Estimated by a model fitted to DFT

Task: estimate the estimated HSE06 result for interstitial Cr beside an Ag atom occupying a Ge site in germanium.
Answer: binding energy (attraction positive) for Ag_Ge(0) + Cr_i(+1) → Ag_Ge–Cr_i(+1) 1.32 eV

Task: estimate the ML-estimated r2SCAN result for vacancy-mediated lanthanum diffusion in Ta (space group Im-3m) (bcc, on Ta's site, paired with a vacancy of Ta).
Answer: long-range migration barrier 1.25 eV

Q: What does ML-estimated r2SCAN give for interstitially diffusing In with charge +3 in SiC (space group F-43m) (3C)?
A: The energy barrier for diffusion (excluding formation) is 3.28 eV.

Task: estimate the ML-HSE06 result for Au occupying one Si site in the first coordination shell of Ag at a site normally held by Si in diamond cubic Si (space group Fd-3m).
Answer: binding energy evaluated at mid-gap 1.72 eV